# ML estimates for materials that may not exist

According to ML-DFT-r2SCAN, AuMgLaP2 [P3m1, no. 156] has an E_form of -1.1 eV atom⁻¹. At the ML-DFT-r2SCAN level, Mn3Sr/a-Al2O3, interfacial oxygen 2 nm⁻² (remark: a learned potential made the glass) shows an unrelaxed W_sep of 2.2 J/m². According to ML-DFT-r2SCAN, Ga3Lu5O [I4/mcm, no. 140] has an estimated electronic band gap of 0.0 eV. According to ML-r2SCAN+rVV10 with HSE06 band edges, rutile RuO2 (110)/monoclinic ScNbO4 (110), lattice match 2 (remark: this method failed a lab check) has a φ_Bn of 2.8 eV. According to ML-DFT-r2SCAN, amorphous Ge0.83H0.17 (density 2.329 g/cm³) (remark: a learned potential made the glass) has a low-frequency dielectric constant of 21. At the ML-r2SCAN+rVV10 level, hexagonal BaAgSb (0001) grown on cubic Cu3NbS4 (110) (remark: this method failed a lab check) shows a W_sep of 1.0 J/m². According to ML-r2SCAN+rVV10, Zn2HgTeSe2 [Cc, no. 9] has an E_form of -0.5 eV atom⁻¹. According to ML-r2SCAN+rVV10, the CuAu (101)–C-terminated WC (0001) (tungsten carbide structure) interface (remark: this method failed a lab check) has a W_sep of 3.3 J/m². According to ML-r2SCAN+rVV10, Cu2PtSr8 [C2/m, no. 12] has a shear modulus μ of 9 GPa. According to ML-r2SCAN+rVV10, the (101) surface of UAsTe [P4/nmm] has a WF of 4.8 eV. According to ML-r2SCAN+rVV10, the (001) facet of Zn3BiO3F5 [P2/m, no. 10] has a VBM depth below vacuum of 8.2 eV. At the ML-DFT-PBEsol level, Au2Cu2Ta3Mg3N2 [C2/m, no. 12] shows an E_form of -0.6 eV atom⁻¹. According to ML-DFT-r2SCAN, Ti16N21 [C2/m, no. 12] has a shear modulus μ of 138 GPa. At the ML-DFT-r2SCAN level, Ag2RhY3 [Cmmm, no. 65] shows an estimated electronic band gap of 0.0 eV. At the ML-r2SCAN+rVV10 with HSE06 band edges level, P-4m2 Si3Ge(110) [diamond structure (100)] on F-43m CdS(110) shows a valence-band offset (Si3Ge minus CdS) of 1.7 eV. According to ML-DFT-r2SCAN, crystalline Ta3HfC4/a-HfO2 (remark: a learned potential made the glass; this method failed a lab check) has an eWF of 3.9 eV. According to ML-r2SCAN+D3, amorphous Si15Te15As3Se67 (remark: a learned potential made the glass) has an energy of formation per atom of -0.1 eV atom⁻¹. According to ML-r2SCAN+rVV10 with HSE06 band edges, the monoclinic MgMoO4 (110)/orthorhombic BaZnOS (010) heterojunction has a valence-band offset (MgMoO4 minus BaZnOS) of -1.9 eV. At the ML-HSE06 + spin-orbit coupling level, In0.25Ga0.75As/GaAs0.625P0.375 on InAs(110) (remark: this method failed a lab check) shows a conduction-band offset (GaAs0.625P0.375 minus In0.25Ga0.75As) of 0.2 eV. At the ML-r2SCAN+rVV10 with HSE06 band edges level, Pm-3m ScPd3(110) on Immm RbO(011), fit 2 (remark: this method failed a lab check) shows a φ_Bn of 1.8 eV. At the ML-r2SCAN+rVV10 with HSE06 band edges level, the cubic Cu3TaS4 (110)/tetragonal Bi2O2Se (103) heterojunction shows a valence-band offset (Cu3TaS4 minus Bi2O2Se) of 0.3 eV. According to ML-DFT-r2SCAN, amorphous Ni68B26Co6 (remark: a learned potential made the glass; the modulus is about 15% above a fully relaxed glass's) has an elastic modulus of 146 GPa. According to ML-DFT-r2SCAN, the (101) facet of RhCo2V [P4/mmm, no. 123] has a WF of 4.4 eV. At the ML-r2SCAN with HSE06's shift level, amorphous Se42Ge33S14Bi11 (remark: a learned potential made the glass; this method failed a lab check) shows an estimated Tauc gap of 1.3 eV.